Learned estimates of DFT results for materials that may not exist (not simulated directly)

Calculations on SnN2Se2 [C2/m] with ML-r2SCAN+rVV10 yield a mean electron effective mass of 0.46 m_e.
With ML-DFT (r2SCAN), we obtain for Bi solute in Ta at 600 K a free energy of segregation to grain boundaries of -0.74 eV.